Machine-learning estimates, not calculations

m-hafnium oxide, In-La pair (In$_{\mathrm{Hf}}$–La$_{\mathrm{Hf}}$)
functional: ML-HSE
E$_{b}$ (In$_{\mathrm{Hf}}^{0}$ + La$_{\mathrm{Hf}}^{0}$ ⇌ (In$_{\mathrm{Hf}}$-La$_{\mathrm{Hf}}$)$^{0}$, > 0 is attractive): 1.25 eV

4H-SiC in P63mc, interstitial Co next to interstitial H
functional: ML-HSE
E$_{b}$ (Co$_{\mathrm{i}}^{+1}$ + H$_{\mathrm{i}}^{+1}$ ⇌ (Co$_{\mathrm{i}}$-H$_{\mathrm{i}}$)$^{+2}$, > 0 is attractive): 0.15 eV